The numbers that follow are not calculations or measurements: all are machine-learned estimates of what the specified method would give. Some random noise has been added.

Within the ML-estimated r2SCAN approximation, the dopant segregation energy (best interface site relative to the semiconductor interior, negative if the interface is preferred) for the Hf interstitial in the interfacial region of Ru/Ge(111) (remark: an idealized interface) takes the value about -2.9 eV.
For reference, the ML-estimated r2SCAN interface segregation energy (referenced to the dopant inside the semiconductor, negative if the best interface site attracts it) for one vanadium atom in an interstitial position placed at the Ta3Sn-on-Si(110) interface (remark: an idealized interface) is -2.8 eV.
Within the ML-estimated r2SCAN approximation, the segregation energy per dopant atom for one Fe atom in an interstitial position at the interface between Pd3B and Si(001) (remark: an idealized interface) takes the value about -2.3 eV.
System: amorphous Zr0.6Tm0.4O1.54N0.17 on Si(001) with Sb occupying one Si site at the interface (remark: an idealized interface; a learned potential made the glass); functional: ML-estimated r2SCAN; interfacial dopant segregation energy: about -1.0 eV.
